Learned estimates of DFT results (not first-principles results):

We ran ML-r²SCAN on Re$_3$Y on amorphous SiO$_2$ (remark: a learned potential made the glass) and found that its unrelaxed work of separation is 2.32 J/m².

We ran ML-r²SCAN on PtSr on amorphous HfO$_2$, with 7 interfacial O atoms per nm² (remark: a learned potential made the glass) and found that its unrelaxed work of separation is 2.86 J/m².

We ran ML-r²SCAN on Mo$_3$Ca on amorphous SiO$_2$ (remark: a learned potential made the glass) and found that its unrelaxed work of separation is 2.26 J/m².

We ran ML-r²SCAN on largely disordered NbPt on amorphous HfO$_2$ (remark: a learned potential made the glass) and found that its unrelaxed work of separation is 3.53 J/m².

When crystalline FeY on amorphous Al$_2$O$_3$, with 7 interfacial O atoms per nm² is calculated with ML-r²SCAN (remark: a learned potential made the glass), the unrelaxed work of separation is 2.76 J/m².

When largely disordered Zn3Ca on amorphous Al2O3 with 4.5 O/nm² between them is calculated with ML-r²SCAN (remark: a learned potential made the glass), the unrelaxed work of separation is 2.61 J/m².

We ran ML-r²SCAN on crystalline V$_3$WC$_4$ on amorphous HfO$_2$ (remark: a learned potential made the glass) and found that its unrelaxed work of separation is 1.31 J/m².

When largely disordered HfRu on amorphous HfSiO$_4$, with 7 interfacial O atoms per nm² is calculated with ML-r²SCAN (remark: a learned potential made the glass), the unrelaxed work of separation is 2.70 J/m².

We ran ML-r²SCAN on AuSr on amorphous HfSiO$_4$ (remark: a learned potential made the glass) and found that its unrelaxed work of separation is 1.79 J/m².

When crystalline Ti$_3$YC$_4$ on amorphous ZrO$_2$, with 7 interfacial O atoms per nm² is calculated with ML-r²SCAN (remark: a learned potential made the glass), the unrelaxed work of separation is 3.58 J/m².

When AlSn on amorphous Al$_2$O$_3$, with 4.5 interfacial O atoms per nm² is calculated with ML-r²SCAN (remark: a learned potential made the glass), the unrelaxed work of separation is 2.51 J/m².

We ran ML-r²SCAN on Cr$_3$W on amorphous SiO$_2$ (remark: a learned potential made the glass) and found that its unrelaxed work of separation is 1.86 J/m².

We ran ML-r²SCAN on AuNi on amorphous SiO2 (remark: a learned potential made the glass) and found that its unrelaxed work of separation is 0.13 J/m².

When crystalline Zr$_3$Mo on amorphous SiO$_2$ is calculated with ML-r²SCAN (remark: a learned potential made the glass), the unrelaxed work of separation is 3.18 J/m².

We ran ML-r²SCAN on In$_3$Al on amorphous HfO$_2$ (remark: a learned potential made the glass) and found that its unrelaxed work of separation is 0.96 J/m².

When crystalline Ti$_3$AlN$_4$ on amorphous ZrO$_2$, with 7 interfacial O atoms per nm² is calculated with ML-r²SCAN (remark: a learned potential made the glass), the unrelaxed work of separation is 5.24 J/m².

When AlLa on amorphous ZrO2 is calculated with ML-r²SCAN (remark: a learned potential made the glass), the unrelaxed work of separation is 3.11 J/m².

When crystalline NbScN$_2$ on amorphous Al$_2$O$_3$, with 4.5 interfacial O atoms per nm² is calculated with ML-r²SCAN (remark: a learned potential made the glass), the unrelaxed work of separation is 4.18 J/m².

We ran ML-r²SCAN on crystalline MoWC$_2$ on amorphous ZrO$_2$ (remark: a learned potential made the glass) and found that its unrelaxed work of separation is 1.54 J/m².

When crystalline NbVN$_2$ on amorphous ZrO$_2$, with 2 interfacial O atoms per nm² is calculated with ML-r²SCAN (remark: a learned potential made the glass), the unrelaxed work of separation is 3.36 J/m².

We ran ML-r²SCAN on La3Al on amorphous Al2O3 (remark: a learned potential made the glass) and found that its unrelaxed work of separation is 2.96 J/m².

We ran ML-r²SCAN on Hf$_3$Nb on amorphous SiO$_2$ (remark: a learned potential made the glass) and found that its unrelaxed work of separation is 3.33 J/m².

When crystalline WZr on amorphous ZrO$_2$ is calculated with ML-r²SCAN (remark: a learned potential made the glass), the unrelaxed work of separation is 4.07 J/m².

We ran ML-r²SCAN on crystalline SiC on amorphous ZrO$_2$, with 4.5 interfacial O atoms per nm² (remark: a learned potential made the glass) and found that its unrelaxed work of separation is 3.84 J/m².